# Values estimated by a neural network for possibly hypothetical materials (not calculations)

Ga₆Ge₂Sb₃Te₈₉ glass by ML-DFT-HSE06 (remark: a learned potential made the glass) => predicted electronic gap not counting tail states 1.13 eV
Ga₂₆S₅₉Sb₁₅ glass by ML-DFT-HSE06 (remark: a learned potential made the glass) => predicted electronic gap not counting tail states 2.53 eV
amorphous Ge13Se41Te46 by ML-r2SCAN+D3 (remark: a learned potential made the glass) => predicted electronic gap not counting tail states 1.16 eV
Al₀.₄₇La₀.₃₆Si₀.₁₇O₁.₅₈₅ glass by ML-DFT-r2SCAN (remark: a learned potential made the glass) => predicted Eg (with band tails) 4.27 eV
amorphous Si66Ta34 oxynitride with 33% N by ML-DFT-HSE06 (remark: a learned potential made the glass) => predicted Eg (with band tails) 3.30 eV
Ga₁₁Sb₃₄Se₅₅ glass by ML-r2SCAN+D3 (remark: a learned potential made the glass) => predicted electronic gap not counting tail states 1.47 eV
Ga₄₆Se₅₄ glass by ML-r2SCAN+D3 (remark: a learned potential made the glass) => predicted electronic gap not counting tail states 2.05 eV
Mg₀.₄₉Al₀.₃₄Ge₀.₁₇O₁.₃₄ glass by ML-DFT-HSE06 (remark: a learned potential made the glass) => predicted Eg (with band tails) 4.67 eV
Si₀.₇₉Y₀.₂₁OxNy glass (N/(N+O) = 0.32) by ML-DFT-HSE06 (remark: a learned potential made the glass) => predicted Eg (with band tails) 4.59 eV
amorphous Al50Si50 oxynitride with 22% N by ML-DFT-r2SCAN (remark: a learned potential made the glass) => predicted Eg (with band tails) 3.63 eV
As₄₂S₁₆Se₃₃Si₉ glass by ML-DFT-HSE06 (remark: a learned potential made the glass) => predicted electronic gap not counting tail states 2.33 eV
amorphous La55Si45 oxynitride with 27% N by ML-DFT-r2SCAN (remark: a learned potential made the glass) => predicted Eg (with band tails) 3.21 eV
amorphous Si56Al24Ta20 oxide by ML-DFT-r2SCAN (remark: a learned potential made the glass) => predicted Eg (with band tails) 3.79 eV
Ge₁₅S₂₁Sb₁₅Se₉Te₄₀ glass by ML-DFT-HSE06 (remark: a learned potential made the glass) => predicted electronic gap not counting tail states 1.66 eV
S₁₆Si₁₆Te₆₈ glass by ML-r2SCAN+D3 (remark: a learned potential made the glass) => predicted electronic gap not counting tail states 1.16 eV
La₀.₃₆Si₀.₂₇Sc₀.₂₆Ta₀.₁₁O₁.₇₄₅ glass by ML-DFT-HSE06 (remark: a learned potential made the glass) => predicted Eg (with band tails) 5.41 eV
amorphous Ga30S70 by ML-r2SCAN+D3 (remark: a learned potential made the glass) => predicted electronic gap not counting tail states 1.93 eV
amorphous La68S32 oxide by ML-DFT-r2SCAN (remark: a learned potential made the glass) => predicted Eg (with band tails) 4.09 eV
Si₀.₅₈Mg₀.₃₁Sc₀.₁₁O₁.₆₃₅ glass by ML-DFT-HSE06 (remark: a learned potential made the glass) => predicted Eg (with band tails) 5.59 eV
Ge₆Se₇₉Si₁₅ glass by ML-r2SCAN+D3 (remark: a learned potential made the glass) => predicted electronic gap not counting tail states 1.88 eV
amorphous La55Y35Si10 oxide by ML-DFT-r2SCAN (remark: a learned potential made the glass) => predicted Eg (with band tails) 3.98 eV
amorphous Si45Mg36Ta12Al7 oxide by ML-DFT-r2SCAN (remark: a learned potential made the glass) => predicted Eg (with band tails) 4.15 eV
As₂₁S₁₅Se₆₄ glass by ML-r2SCAN+D3 (remark: a learned potential made the glass) => predicted electronic gap not counting tail states 1.68 eV
Si₀.₅₄La₀.₃₉Ti₀.₀₇OxNy glass (N/(N+O) = 0.4) by ML-DFT-HSE06 (remark: a learned potential made the glass) => predicted Eg (with band tails) 3.64 eV